Surrogate-model predictions

* K₃P(101̄0) covered by Zr₃Al₃C₅(0001): estimated r²SCAN+rVV10 (remark: this method failed a lab check: work of separation) interface separation energy 0.53 J/m²
* Fm-3m K2Se(110) on P-4m2 Si3Ge(112) [diamond structure (110)]: estimated r²SCAN+rVV10 interface separation energy 0.87 J/m²
* MgAl₂C₂(0001) covered by PtTe(0001): estimated r²SCAN+rVV10 (remark: this method failed a lab check: work of separation) interface separation energy 0.82 J/m²
* cubic GaN(111)A covered by Sm(0001): estimated r²SCAN+rVV10 (remark: this method failed a lab check: work of separation) interface separation energy 3.64 J/m²